In0.125Al0.8125Ga0.0625As0.1875P0.8125/Si on InP(001); ML-HSE06 + spin-orbit coupling (remark: this method failed a lab check); band offset CBM(Si) − CBM(In$_{0.125}$Al$_{0.8125}$Ga$_{0.0625}$As$_{0.1875}$P$_{0.8125}$): -0.5 eV
Fm$\bar{3}$m PbTe (111) on P6$_3$/mmc LiO (0001); ML-r2SCAN+rVV10 (remark: this method failed a lab check); work of separation W$_{sep}$: 0.7 J m-2
monoclinic Y$_2$Cu$_3$GeS$_4$ (0 1 0) [#12]; ML-r²SCAN; E$_{surf}$: 0.6 J m-2
Ag (111)/GaPO$_4$ (01$\bar{1}$2) interface; ML-r2SCAN+rVV10 with HSE06 band edges; Φ$_{Bn}$: 2.5 eV
monoclinic ordered LaBr$_{0.5}$Cl$_{2.5}$ [#6]; ML-r2SCAN+rVV10; predicted electronic band gap: 4.0 eV
In0.4375Ga0.5625As0.6875Sb0.3125/Hg0.25Cd0.75S0.375Se0.4375Te0.1875 on InAs(110); ML-HSE06 + spin-orbit coupling (remark: this method failed a lab check); band offset CBM(Hg$_{0.25}$Cd$_{0.75}$S$_{0.375}$Se$_{0.4375}$Te$_{0.1875}$) − CBM(In$_{0.4375}$Ga$_{0.5625}$As$_{0.6875}$Sb$_{0.3125}$): 0.0 eV
Fd$\bar{3}$m LaPt$_2$ (110) on Pm$\bar{3}$m MgPd (110); ML-r2SCAN+rVV10 (remark: this method failed a lab check); work of separation W$_{sep}$: 2.5 J m-2
orthorhombic AlBe$_3$CuS$_5$ (0 1 1) [#20]; ML-r²SCAN; ionization potential (IP): 5.8 eV
trigonal Pt$_2$Ni$_9$Sb [#164]; ML-r²SCAN; predicted electronic band gap: 0.0 eV
rhombohedral Cd$_6$Ca$_4$Sr$_2$P$_6$Se$_3$ [#166]; ML-r²SCAN; conduction-band effective mass: 0.26 mₑ
Y (0001)/rutile-structured TiO$_2$ (110) interface; ML-r2SCAN+rVV10 with HSE06 band edges; Φ$_{Bn}$: 0.3 eV
I$\bar{4}$2m Cu$_2$HgGeS$_4$ (110) contacted by R$\bar{3}$m Bi (0001); ML-r2SCAN+rVV10 with HSE06 band edges (remark: this method failed a lab check); Φ$_{Bn}$: 0.3 eV
trigonal Li$_2$RaMgP$_2$O$_8$ [#147]; ML-r2SCANh; predicted electronic band gap: 7.2 eV
Hf8Si4N [R-3m], (0001) surface; ML-r²SCAN; WF: 3.6 eV
amorphous HfSiO$_4$–crystalline InHfN$_2$ interface; ML-r²SCAN (remark: a learned potential made the glass; this method failed a lab check); metal gate effective work function: 4.3 eV
Fm$\bar{3}$m MgO (100) on C2/m As$_2$Te$_3$ (001); ML-r2SCAN+rVV10 (remark: this method failed a lab check); work of separation W$_{sep}$: 0.3 J m-2
HgBi2PdRuSeO11 [R-3m, #166]; ML-r2SCAN+rVV10; conduction-band effective mass: 2.1 mₑ
amorphous Al82Ge12La6 oxide; ML-r2SCAN+rVV10 (remark: a learned potential made the glass); ΔE$_{form}$: -3.1 eV atom⁻¹
CaHf on amorphous HfO2; ML-r²SCAN (remark: a learned potential made the glass); unrelaxed interfacial separation energy per unit area: 3.0 J m-2
stack of two MgTl$_2$Se$_4$ monolayers; ML-r2SCAN+rVV10 (remark: this method failed a lab check); ideal work of separation: 0.28 J m-2
Zn (0001)/HfC (110) interface; ML-r2SCAN+rVV10 (remark: this method failed a lab check); work of separation W$_{sep}$: 3.0 J m-2
NaTaO$_3$/Pb$_{0.5}$Sr$_{0.5}$TiO$_3$ heterostructure grown on KNbO$_3$(001); an ML model of a dielectric-dependent hybrid + spin-orbit coupling (remark: this method failed a lab check); band offset CBM(Sr$_{0.5}$Pb$_{0.5}$TiO$_3$) − CBM(NaTaO$_3$): -0.4 eV
monoclinic Au$_6$Ni$_2$Mg [#12]; ML-r²SCAN; plasma frequency: 5.1 eV
tetragonal Ru$_6$VMn$_2$Zr$_9$ [#139]; ML-r²SCAN; plasma frequency: 3.1 eV
trigonal CuPd$_2$CaAs [#143]; ML-r²SCAN; bulk modulus K: 98 GPa
triclinic Zn$_7$MgLuS$_2$O$_8$ [#1], oxygen self-interstitial, in the growth limit that most favours this defect; ML-r2SCAN with HSE06 band edges (remark: further charges may be stable); formation energy for E$_F$ in the middle of the band gap: 1.8 eV
a-As$_{0.07}$Sb$_{0.5}$B$_{0.17}$Te$_{0.26}$; ML-r2SCAN+rVV10 (remark: a learned potential made the glass); Young's modulus of elasticity: 32 GPa
C17H13N3O [P21/c]; ML-r2SCAN+rVV10; bulk modulus K: 13 GPa
tetragonal Au [#141], P in dilute solid solution; ML-r²SCAN; impurity solution energy relative to its pure element: 1.4 eV
orthorhombic YPTe (1 0 0) [#60]; an ML model of the study of adsorption in HSE06 (starting from r2SCAN+rVV10's structures); HSE06 ΔE$_{ads}$(O): 0.2 eV
cubic GaFe$_3$ (3 1 1) [#225]; ML-GGA-PBEsol; WF: 4.3 eV
monoclinic Cd$_2$MgTe$_3$ [#9], nickel-for-magnesium substitution, in the growth limit that most favours this defect; ML-r2SCAN+rVV10 with HSE06 band edges (remark: further charges may be stable); formation energy for E$_F$ in the middle of the band gap: 0.8 eV